According to ML-r2SCAN+rVV10, SrTiZnAsF5 [#115] (evaluated at temperature T = 300 K) has a median lifetime (heat carriers) of 3.5 ps.
At the ML-r2SCAN level, OsAu2O5 [#38] shows a cohesive energy of 4.2 eV/atom.
At the ML-HSE06 level, Cu2CdGeSb2Se2 [Fmm2] shows a predicted band gap with spin-orbit coupling of 0.2 eV.
According to ML-r2SCAN, CaK2ZrF8 [#47] has a Poisson ratio of 0.29.
At the ML-r2SCAN level, SrBa6Si2 [R-3m] shows a lowest plasma frequency of 1.0 eV.
According to ML-r2SCAN+rVV10, NH4Zn2(BO3)F2 [R3] has a mean sound speed of 2.6 km/s.
According to ML-r2SCAN, La2Y3Al8Ge5PdPt4 [Cmmm] has a volume of 19 Å³/atom.
According to ML-r2SCAN with HSE06 band edges, Ga at the Ge position in CaZrGeO5 [#2] (under the most favorable growth conditions for the defect) (remark: further charges may be stable) has a formation energy with Fermi level at valence band top (charge -1) of 3.3 eV.
According to ML-r2SCAN + spin-orbit coupling, MgCdPdS4 [#74] has a conduction spin splitting of 0 meV.
At the ML-r2SCAN shifted to the HSE06 gap + spin-orbit coupling level, ReTeSe [#216] shows a refractive index at 589 nm of 4.5.
According to ML-r2SCAN, Cu3Ag3Pb4Se4 [#99] has a states at the Fermi level of 0.11 per eV per atom.
At the ML-optB86b-vdW level, HfTaAs4 [#164] shows a volume of 19 Å³/atom.